# Machine-learning estimates for real and hypothetical materials (not first-principles results)

| Formula | Symmetry | Theory | Result |
|---|---|---|---|
| MgBe7Si8P16 | P-4 | ML-r²SCAN | r2SCAN-calculated ε_inf 8.6 |
| LaGd3Ge4O14 | R-3m | ML-HSE06, on the structure from r²SCAN | ion-clamped dielectric constant 4.06 |
| PrPS | Pnma | ML-r²SCAN | r2SCAN-calculated ε_inf 9.7 |
| GaIrPbF9 | P21 | ML-r²SCAN and HSE06 | ion-clamped dielectric constant 2.67 |
| CsRb(IO3)2 | Pm | ML-HSE | ion-clamped dielectric constant 2.97 |
| MgBe6Zn3Hg2S12 | Cm | ML-HSE | ion-clamped dielectric constant 5.30 |
| PdAs2O6 | P-31m | ML-r²SCAN | r2SCAN-calculated ε_inf 5.01 |
| Cs2ZrSe3 | C2/m | ML-r²SCAN | ion-clamped dielectric constant 5.00 |